Surrogate-model predictions for real and hypothetical materials (not first-principles results).

- Ti–La–P amorphous alloy (55 at.% Ti, 30 at.% La and 15 at.% P): ML-r2SCAN with HSE06's shift (remark: a learned potential made the glass; this method failed a lab check) estimated Tauc gap 2.57 eV
- amorphous Fe53Hf27Y20 oxynitride with 22% N: ML-r2SCAN with HSE06's shift (remark: a learned potential made the glass; this method failed a lab check) estimated Tauc gap 3.47 eV
- amorphous Ti70Cr21Zr6Al3 oxide: ML-r2SCAN with HSE06's shift (remark: a learned potential made the glass; this method failed a lab check) estimated Tauc gap 3.82 eV
- amorphous As36Ag39Se25: ML-r2SCAN with HSE06's shift (remark: a learned potential made the glass; this method failed a lab check) estimated Tauc gap 0.63 eV
- amorphous Te75Al25 oxynitride with 22% N: ML-r2SCAN with HSE06's shift (remark: a learned potential made the glass; this method failed a lab check) estimated Tauc gap 3.19 eV
- a-La₀.₅₁Y₀.₂₈Si₀.₁₄Hf₀.₀₇Ox: ML-r2SCAN with HSE06's shift (remark: a learned potential made the glass; this method failed a lab check) estimated Tauc gap 5.40 eV
- a-W₀.₄₁Nb₀.₃₃Ti₀.₂₆Ox: ML-r2SCAN with HSE06's shift (remark: a learned potential made the glass; this method failed a lab check) estimated Tauc gap 4.03 eV
- a-La₀.₆₁Hf₀.₃₁Si₀.₀₈Ox: ML-r2SCAN with HSE06's shift (remark: a learned potential made the glass; this method failed a lab check) estimated Tauc gap 5.40 eV
- a-Si-Al-O-N (cation ratio Si:Al = 56:44, N/(N+O) = 0.22): ML-r2SCAN with HSE06's shift (remark: a learned potential made the glass; this method failed a lab check) estimated Tauc gap 5.65 eV
- a-Ge₀.₅₂La₀.₂₅Si₀.₂₃Ox: ML-r2SCAN with HSE06's shift (remark: a learned potential made the glass; this method failed a lab check) estimated Tauc gap 5.30 eV
- a-Ge–Te–Se (4 at.% Ge, 54 at.% Te and 42 at.% Se): ML-r2SCAN with HSE06's shift (remark: a learned potential made the glass; this method failed a lab check) estimated Tauc gap 0.71 eV
- amorphous Ge7Te32Se61: ML-r2SCAN with HSE06's shift (remark: a learned potential made the glass; this method failed a lab check) estimated Tauc gap 0.98 eV
- a-SiZrOx (Si:Zr = 59:41): ML-r2SCAN with HSE06's shift (remark: a learned potential made the glass; this method failed a lab check) estimated Tauc gap 5.71 eV
- amorphous Sn20Te67Se13: ML-r2SCAN with HSE06's shift (remark: a learned potential made the glass; this method failed a lab check) estimated Tauc gap 0.35 eV
- amorphous Si73P22Y5 oxide: ML-r2SCAN with HSE06's shift (remark: a learned potential made the glass; this method failed a lab check) estimated Tauc gap 7.21 eV
- a-La₀.₆₅Si₀.₂₄Al₀.₁₁Ox: ML-r2SCAN with HSE06's shift (remark: a learned potential made the glass; this method failed a lab check) estimated Tauc gap 5.65 eV